Estimates for ideal, clean interfaces

We ran estimated r²SCAN+rVV10 on P63mc AlN(10-10) on R-3m RbHoS2(0001) and found that its work of separation is 0.28 J/m².

When a TlF3(101)/SrO(100) stack is calculated with estimated r²SCAN+rVV10, the work of separation is 1.61 J/m².